# Predictions of a model fitted to DFT for known or invented materials (not first-principles results)

Q: What does ML-DFT-r2SCAN give for orthorhombic Ga2V2Nb2B5 in Pmmm?
A: The incompressibility is 216 GPa.

Q: What does ML-DFT-r2SCAN give for rhombohedral Bi2InMg4Sr in R-3m?
A: The incompressibility is 36.3 GPa.